Estimated by a model fitted to DFT

Q: What does surrogate HSE06 give for Hf_i(+2) in ZrSiO4 (zircon-type)?
A: The migration barrier is 0.58 eV.